Approximate values from a learned model for possibly hypothetical materials (not first-principles results).

At the ML-r2SCAN+rVV10 level, Ba3AlSe4Cl in Pnma shows a me* of 0.81 m_e. At the ML-DFT-r2SCAN level, a neutral vacancy on the Mg sublattice (V_Mg) in Ru₂MgBaO₈ in P3̄ (magnesium-rich environment) shows an E_f of 7.27 eV. According to ML-r2SCAN+rVV10, 4H-structured SiC (112̄0) with a Ta (110) overlayer (remark: this method failed a lab check) has a work of separation (WoS) of 4.15 J/m². At the ML-r2SCAN with HSE06 band edges level, N at the O position (N_O) in K₂ZrO₄ in C2/c (remark: further charges may be stable) shows a transition level ε(0/-) measured from the VBM of 2.97 eV. At the ML-DFT-HSE06 level, the C₁₂H₈BrFO (331̄) surface in Cc (from the bulk band edges) shows an ionization potential (IP) of 6.19 eV. At the ML-DFT-HSE06 level, BaSr₄F₁₀ in I4/m shows an estimated electronic band gap of 8.92 eV. According to ML-DFT-r2SCAN, Fr2Al2As2O7 in Imm2 has a direction-averaged coefficient of linear thermal expansion (CLTE) at 300 K of 9.7 ppm/°C. According to ML-r2SCAN+rVV10 with HSE06 band edges, 1L Bi₂Te₃ in contact with Ta₂Se (remark: this method failed a lab check) has an Ec − EF at the interface of -0.73 eV. At the ML-DFT-r2SCAN level, the SnCu₁₀V₃NaTe₁₄ (112̄1) surface in P6̄ shows a surface formation energy of 0.30 J/m². At the ML-r2SCAN with hybrid band edges level, amorphous La₀.₆Sc₀.₄O₁.₅ on Si₃Ge (remark: a learned potential made the glass; this method failed a lab check) shows a conduction band offset (La₀.₆Sc₀.₄O₁.₅ minus Si₃Ge) of 2.07 eV. According to ML-DFT-HSE06, HfIrAs in Imm2 has an estimated electronic band gap of 0.00 eV. According to ML-DFT-r2SCAN, the Zn₇HgAg₁₆Ge₈Se₃₂ (310) surface in I4̄ has a surface formation energy of 0.40 J/m². According to ML-DFT-r2SCAN, Mg₅HfSi in P4/mmm has a resistivity ρ at 300 K of 21.9 μΩ·cm. At the ML-DFT-r2SCAN level, SrBe2ZnO4 in R-3m shows a high-frequency dielectric constant ε∞ (r2SCAN) of 3.38. At the ML-HSE06 + spin-orbit coupling level, the junction between Al₀.₂₅In₀.₇₅P and GaSb₀.₈₁₂₅As₀.₁₈₇₅, coherently strained to (001)-oriented GaSb (remark: this method failed a lab check) shows an Ev(In₀.₇₅Al₀.₂₅P) - Ev(GaAs₀.₁₈₇₅Sb₀.₈₁₂₅) of -0.81 eV. According to ML-HSE06 + spin-orbit coupling, Al0.4375Ga0.5625Sb/GaP0.375Sb0.625 on AlP(001) (remark: this method failed a lab check) has an Ev(Al₀.₄₃₇₅Ga₀.₅₆₂₅Sb) - Ev(GaP₀.₃₇₅Sb₀.₆₂₅) of 0.27 eV. According to ML-DFT-r2SCAN, the (010) surface of Y3Pd3Ga2 in Cmcm has an E_vac − EF of 3.17 eV. At the ML-DFT-r2SCAN level, amorphous Ga87Sc13 oxide (remark: a learned potential made the glass) shows a ΔE_form of -2.40 eV/atom. According to ML-DFT-r2SCAN, the NbSi₂/O-terminated diamond (111) metal-semiconductor junction has an interface energy of -3.37 J/m². At the ML-DFT-r2SCAN level, Sr₃NaSbO₆ in R3̄c shows a high-frequency dielectric constant of 3.40. At the ML-DFT-HSE06 level, Ag₇CuLa₈O₂₄ in P1̄ shows an estimated electronic band gap of 1.49 eV. According to ML-DFT-r2SCAN, amorphous SiO2/HfO2 with an oxide layer of 75% Eu and 25% Tl (remark: a learned potential made the glass; this method failed a lab check; the HfO2 is largely crystalline) has a Vth change of -0.618 V. According to ML-r2SCAN with HSE06 band edges, Ga at the Zn position (Ga_Zn) in ZnS (zinc sulfide) in F4̄3m (remark: further charges may be stable) has a transition level ε(+/0) measured from the VBM of 3.26 eV. According to ML-r2SCAN+rVV10, Ir₃MnTa₄O₂₀ in Cmmm has an estimated electronic band gap of 0.00 eV.